Calculated results with some random noise added

{"compound": "HfO2", "space_group": "P21/c", "system": "Mg atom at an interstitial site carrying total charge +2, monoclinic", "method": "approximate r2SCAN", "migration barrier (within the (-1 0 2) plane) [eV]": 2.51}